Estimated by a model fitted to DFT

When Cl on C's site next to Sn on Si's site in 3C-SiC is calculated with surrogate HSE06, the charge-neutral pair binding energy is 0.3 eV.

We ran ML-HSE06 on La on B's site next to interstitial Li in hexagonal BN and found that its binding energy, neutral complex from neutral partners is 2.27 eV.

We ran estimated HSE06 on Re at an Al site next to Ti on the Al site in α-Al2O3 and found that its pair binding energy at total charge +1 is 0.35 eV.

When the Na_Ge-H_i complex in argutite (GeO2) is calculated with estimated HSE06, the binding energy (attraction positive) for Na_Ge(+1) + H_i(+1) → Na_Ge–H_i(+2) is 0.57 eV.

We ran surrogate HSE06 on a Ni_i interstitial next to an extra, interstitial oxygen atom in silicon and found that its energy gain upon Ni_i(0) + O_i(0) → Ni_i–O_i(0) is 0.36 eV.

We ran ML-predicted HSE06 on La on the Zr sublattice and substitutional Cd on the Hf site on neighbouring sites in HfZrO4 [Pc] (an ordered alloy) and found that its binding energy (attraction positive) for Cd_Hf(0) + La_Zr(-1) → Cd_Hf–La_Zr(-1) is 0.69 eV.

When the Mg_C-Zr_C complex in C [Fd-3m] is calculated with ML-HSE06, the complex binding energy, Mg_C(0) + Zr_C(0) → Mg_C–Zr_C(0) is 5.12 eV.

We ran ML-HSE06 on interstitial Co beside a vacancy on the Hf site in HfO2 [Pca21] and found that its neutral complex dissociation energy is 7.26 eV.

We ran surrogate HSE06 on a single Si atom replacing Ge paired with a single Cl interstitial at nearest-neighbour distance in germanium and found that its pair binding energy at total charge +1 is 0.28 eV.

When a nearest-neighbor pair of a missing In atom and the As vacancy in CuAu-I ordered InGaAs2 [P-4m2] (an ordered alloy) is calculated with estimated HSE06, the E_B (neutral) is 2.04 eV.

When a complex of Ca replacing an In atom and a Zn_In substitution in cubic InP [F-43m] is calculated with ML-predicted HSE06, the binding energy of the complex formed via Ca_In(-1) + Zn_In(-1) → Ca_In–Zn_In(-2) is -0.28 eV.

We ran estimated HSE06 on the Be_W-Cl_S pair in bulk 2H-WS2 and found that its binding energy associated with Be_W(-1) + Cl_S(+1) → Be_W–Cl_S(0) is 1.42 eV.

When the Mg_W-S_Se pair in 2H-WSe2 [P63/mmc] is calculated with ML-predicted HSE06, the complex binding energy for total charge -2 is 0.27 eV.

When As on N's site next to Ni on Al's site in wurtzite AlN is calculated with ML-estimated HSE06, the pair binding energy for a Fermi level at the conduction band's bottom is 0.84 eV.

When a nearest-neighbor pair of an O vacancy and Ge at a Sc site in bixbyite Sc2O3 is calculated with ML-estimated HSE06, the association energy for Ge_Sc(+1) + v_O(+2) → Ge_Sc–v_O(+3) is 0.07 eV.

When In on Hf's site next to La on Hf's site in hafnon, HfSiO4 is calculated with ML-predicted HSE06, the binding energy of the pair in charge state 0 is 0.38 eV.